Estimates, from a fitted model

MgNbPt has an ML-estimated electrical resistivity of approximately 62 μΩ cm.

Ce₂Mn₂SiC₄ has an ML-estimated electrical resistivity of approximately 369 μΩ cm.

ZrTiTaHfC₄ has an ML-estimated electrical resistivity of approximately 54 μΩ cm.

In₄Rh₃ has an ML-estimated electrical resistivity of approximately 49.5 μΩ cm.